Pd(111)–1L-SnSe<sub>2</sub> interface / ML-r²SCAN+rVV10 / ideal work of separation (unrelaxed) 2.02 J m⁻²
Ga<sub>3</sub>CuO<sub>6</sub> [P-1, triclinic] / ML-r2SCAN meta-GGA / shear modulus μ 76 GPa
amorphous Zn45Co31Ta24 oxide / ML-r²SCAN with HSE06's shift (remark: a learned potential made the glass; this method failed a lab check) / estimated optical band gap (Tauc) 4.09 eV
ScFe3B2 [P6/mmm], (11-20) surface / ML-r2SCAN meta-GGA / surface energy σ 2.50 J m⁻²
Na<sub>2</sub>BiScO<sub>6</sub> [Ccce, orthorhombic] / ML-r2SCAN meta-GGA / formation enthalpy -1.77 eV atom⁻¹
melt-quenched amorphous Se-Sb-Sn (6 at.% Sb and 4 at.% Sn, balance Se) / ML-r²SCAN+rVV10 (remark: a learned potential made the glass) / material density 4.46 g/cm³
Ga<sub>2</sub>Bi<sub>3</sub>P<sub>3</sub>Se<sub>11</sub> [P2<sub>1</sub>/c, monoclinic] / ML-r2SCAN meta-GGA / high-frequency dielectric constant ε<sub>∞</sub> (r2SCAN) 9.5
Ba<sub>2</sub>Cd<sub>2</sub>As<sub>2</sub>S [R-3m, rhombohedral], V<sub>S</sub><sup>0</sup> defect, S-rich chemical potentials / ML-r²SCAN+rVV10 / formation enthalpy 5.05 eV
Nb<sub>3</sub>Ga deposited on GaN(0001) / ML-r2SCAN meta-GGA / interfacial energy 0.64 J m⁻²
AlAs–In<sub>x</sub>Al<sub>1−x</sub>P (x = 0.625) heterointerface, strained to In<sub>0.215</sub>Ga<sub>0.785</sub>As (001) / ML-HSE06 + SOC (remark: this method failed a lab check) / barrier height for electrons going from AlAs to In<sub>0.625</sub>Al<sub>0.375</sub>P 0.18 eV
melt-quenched amorphous P-Ni-B (41 at.% Ni and 17 at.% B, balance P) / ML-r2SCAN meta-GGA (remark: a learned potential made the glass) / per-atom formation energy -0.13 eV atom⁻¹
Dy<sub>2</sub>TeS<sub>2</sub> [Immm, orthorhombic], temperature: 300 / ML-r²SCAN+rVV10 / isotopically pure average lattice thermal conductivity at 300 K (r2SCAN, BTE) 4.3 W/(m·K)
YOF [P4/nmm], neutral O vacancy, O-rich / ML-r2SCAN meta-GGA / formation enthalpy 6.84 eV
CaO(100) [Fm-3m] on a HgCdTe<sub>2</sub>(001) [P-4m2] [zincblende (100)] substrate / ML-r²SCAN+rVV10 (remark: this method failed a lab check) / ideal work of separation 0.41 J m⁻²
RbNaHfTeO6 [F-43m] / ML-GW (G0W0 from r²SCAN) / estimated electronic band gap 5.06 eV
lithium hydrosulfide [P2<sub>1</sub>/m, monoclinic] / ML-r2SCAN meta-GGA (remark: without LO-TO splitting) / highest-frequency Γ mode without LO–TO splitting 2611 cm^-1
Mn2HfSe4 [P4122] / ML-r2SCAN meta-GGA (remark: without LO-TO splitting) / highest-frequency Γ mode without LO–TO splitting 246 cm^-1
V<sub>0.8</sub>Ta<sub>0.2</sub>O<sub>2.5</sub> gate dielectric on GaN / ML-r²SCAN with hybrid band edges (remark: a learned potential made the glass; this method failed a lab check) / conduction band offset (CBO, barrier for electrons) 0.66 eV
NbGaPt2S2 [R3m] / ML-r²SCAN+rVV10 / formation enthalpy -0.71 eV atom⁻¹
LaZn(110) [Pm-3m] on a B(11-20) [R-3m] substrate / ML-r²SCAN+rVV10 (remark: this method failed a lab check) / ideal work of separation 2.97 J m⁻²
Sc<sub>12</sub>SbTe<sub>3</sub>O<sub>2</sub> [C2/m, monoclinic] / ML-r2SCAN meta-GGA / bulk modulus B<sub>0</sub> 84 GPa
Bi<sub>2</sub>TeS<sub>2</sub> [P3m1, trigonal] / ML-r2SCAN meta-GGA / static dielectric constant κ 64.9
potassium hexafluorogermanate [P-3m1, trigonal], Ga<sub>Ge</sub> defect / ML-HSE06 hybrid DFT (remark: further charges may be stable) / acceptor level (−1/0) above E<sub>v</sub> 1.96 eV
Au(100)–1L-ZrS<sub>3</sub> interface / ML-r²SCAN+rVV10 / ideal work of separation (unrelaxed) 0.63 J m⁻²
In<sub>0.75</sub>Al<sub>0.1875</sub>Ga<sub>0.0625</sub>As<sub>0.5</sub>P<sub>0.5</sub>–In<sub>0.5</sub>Al<sub>0.375</sub>Ga<sub>0.125</sub>As heterointerface, strained to GaSb (001) / ML-HSE06 + SOC (remark: this method failed a lab check) / barrier height for electrons going from In<sub>0.75</sub>Al<sub>0.1875</sub>Ga<sub>0.0625</sub>As<sub>0.5</sub>P<sub>0.5</sub> to In<sub>0.5</sub>Al<sub>0.375</sub>Ga<sub>0.125</sub>As 0.02 eV
ZrMn2Ge2 [I4/mmm] / ML-r2SCAN meta-GGA (remark: without LO-TO splitting) / highest-frequency Γ mode without LO–TO splitting 294 cm^-1
InAl<sub>4</sub>As<sub>5</sub> [P3, trigonal] / ML-r²SCAN+rVV10 / conduction-band effective mass 0.33 m_e
Rb<sub>4</sub>Mg<sub>2</sub>Pb<sub>3</sub>Cl<sub>3</sub>F<sub>11</sub> [P-1, triclinic] / ML-vdW-DF3-opt2 / formation enthalpy -2.72 eV atom⁻¹
Ba<sub>2</sub>YAlZn<sub>4</sub> [Amm2, orthorhombic] / ML-r2SCAN meta-GGA / ħω_p 2.93 eV
platinum(IV) sulfate [C2/m, monoclinic], temp. 300 K / ML-r²SCAN+rVV10 / isotopically pure κ<sub>ph</sub> 4.8 W/(m·K)
TaCoRu [P6<sub>3</sub>/mmc, hexagonal] / ML-r2SCAN meta-GGA / shear modulus μ 116 GPa
PtAu<sub>2</sub>ZrO<sub>5</sub> [Pmn2<sub>1</sub>, orthorhombic] / ML-r2SCAN meta-GGA (remark: without LO-TO splitting) / highest-frequency Γ mode without LO–TO splitting 724 cm^-1